Machine-learning estimates

ML-r2SCAN run on BaSr2As2 (space group P-3m1) finished: direction-averaged coefficient of linear thermal expansion (CLTE) at 300 K = 13.0 ppm/K
ML-r²SCAN on a learned potential's paths run on Ti3SiC2 (space group P63/mmc), Ti migration by the interstitial mechanism, path: the easiest finished: migration barrier Em = 1.49 eV
ML-r²SCANh run on CaSi2Se5 (space group Cmce) (remark: without LO-TO splitting) finished: highest-frequency Γ mode without LO–TO splitting = 514 1/cm
ML-r²SCAN with HSE06 band edges run on AgCd2AlO4 (space group I-42m), C atom occupying an Al lattice site (C_Al) (remark: further charges may be stable) finished: (0/+1) CTL above the VBM = 1.40 eV
ML-r²SCAN and r²SCAN+rVV10 run on GaP2 (space group P1) finished: static dielectric constant κ = 11.6
ML-r²SCAN+U run on SrHgCuF6 (space group P-31c) finished: formation energy = -2.56 eV atom⁻¹
ML-r²SCAN on a learned potential's paths run on TiS2 (space group Pbca), S vacancy migration, ion charge: -2, path: the easiest finished: migration barrier Em = 0.97 eV
ML-r2SCAN run on Hf3Zn3Co6Sn (space group P-3m1) finished: shear elastic modulus = 77 GPa
ML-r2SCAN run on Al9Ag5Sb6P7S6 (space group P-4m2) finished: static dielectric constant κ = 11.7
ML-r2SCAN run on a-SiO2/(Pr,Gd)Ox/a-HfO2 (Pr:Gd = 75:25 in the interlayer) (remark: a learned potential made the glass; this method failed a lab check; the HfO2 is largely crystalline) finished: shift in threshold voltage = -0.584 V
ML-HSE06 + spin-orbit coupling run on GaAsSb (Sb content 93.75%)/AlSb heterostructure, strained to GaAs (001) (remark: this method failed a lab check) finished: valence band discontinuity ΔEv (positive if higher in GaAs0.0625Sb0.9375) = 0.43 eV
ML-r2SCAN run on 71.8HfO2-25La2O3-3.2Al2O3 glass (mol%) (remark: a learned potential made the glass) finished: static relative permittivity εr = 21.1
ML-RPBE run on (001)-oriented Zr3AsSe surface (space group Pnma) finished: E_ads(H) from RPBE = -1.03 eV
ML-RPBE run on (110)-oriented Cu2ScAl surface (space group Fm-3m) finished: CO adsorption energy (RPBE) = -1.66 eV
ML-r2SCAN run on BaMg2Zn4Sn2Pd3 (space group I4mm), neutral Zn vacancy, Zn-rich finished: formation enthalpy = 0.77 eV
ML-HSE06 run on BaLaO(BO3) (space group P21/c) finished: predicted band-gap energy = 5.77 eV
ML-r2SCAN run on Hf3Ti5Fe8Co15 (space group R-3m) finished: free-carrier plasma frequency = 2.71 eV
ML-r²SCAN+rVV10 run on LiAg2NbSe4 (space group P-42m) finished: me* = 1.59 mₑ
ML-r²SCAN with HSE06 band edges run on InGaSiTeSe (space group P3m1), Mn atom occupying a Te lattice site (Mn_Te) (remark: further charges may be stable) finished: acceptor ionization energy (−1/0) = 0.38 eV
ML-HSE06 + spin-orbit coupling run on InGaAs (In content 68.75%)/Al0.375Ga0.625As0.5625Sb0.4375 heterostructure, strained to InP (110) (remark: this method failed a lab check) finished: conduction band discontinuity ΔEc (positive if higher in Al0.375Ga0.625As0.5625Sb0.4375) = 0.80 eV
ML-r2SCAN run on IrPtCuGa (space group Cm) finished: formation energy = -0.33 eV atom⁻¹
ML-r²SCAN+rVV10 run on 26.4B2O3-51.4SiO2-12.5Na2O-9.7ZnO glass (mol%) (remark: a learned potential made the glass) finished: dens. = 2.32 g/cm^3
ML-r2SCAN run on Lu7Mn5Cu14Ge7As11 (space group Cmmm) finished: formation energy = -0.55 eV atom⁻¹
ML-r²SCAN+rVV10 run on amorphous Si84Al9B7 oxide (remark: a learned potential made the glass) finished: dens. = 2.22 g/cm^3